These calculated values have been blurred a little, so none is exact.

Approximate r²SCAN | a vacancy–indium defect pair (VN–InGa) in gallium nitride (GaN) | lowest energy found relative to the nearest pair (charge +3, 4.54 Å apart) | 0.2 eV
Property: lowest energy found relative to the nearest pair (charge +2, 4.21 Å apart); system: a fluorine–fluorine defect pair (FO–FO) in magnesium oxide (MgO); approximate r²SCAN value: about 0.1 eV.
The approximate r²SCAN prediction for the lowest energy found relative to the nearest pair (charge -1, 4.4 Å apart) of a sulfur–magnesium defect pair (SO–MgGa) in β-Ga2O3 is about -0.2 eV.
With exchange and correlation described by approximate r²SCAN, the lowest energy found relative to the nearest pair (charge -2, 4.54 Å apart) for Al on Hf's site next to Sc on Hf's site in monoclinic HfO2 (P21/c) is about 0.26 eV.
Entry for a strontium–fluorine defect pair (SrHf–FO) in monoclinic HfO2 (P21/c, No. 14): approximate r²SCAN lowest energy found relative to the nearest pair (charge -1, 4.28 Å apart) = 0.4 eV.
Estimated lowest energy found relative to the nearest pair (charge +2, 3.53 Å apart) for a tin–chlorine defect pair (SnGa–ClO) in β-Ga2O3 (C2/m, No. 12) (approximate r²SCAN): about -0.46 eV.
Evaluating the lowest energy found relative to the nearest pair (charge +2, 4.55 Å apart) for a fluorine–fluorine defect pair (FO–FO) in zircon-type O4SiZr with approximate r²SCAN gives 0.04 eV.
Our approximate r²SCAN estimate of the lowest energy found relative to the nearest pair (charge +4, 4.56 Å apart) for a tin–tin defect pair (SnZn–SnZn) in zinc oxide (ZnO) (remark: Sn_Zn–Sn_Zn(+4) may not be converged) is about 0.23 eV.
Result for a vacancy–niobium defect pair (VO–NbZr) in monoclinic O2Zr (P21/c, No. 14), approximate r²SCAN level, lowest energy found relative to the nearest pair (charge +3, 3.96 Å apart): about 0.0 eV.
